Q: What does ML-r2SCAN+rVV10 give for Hf28Sr15.1O28.4N28.4 glass (remark: a learned potential made the glass)?
A: The elastic modulus (E) is 101 GPa.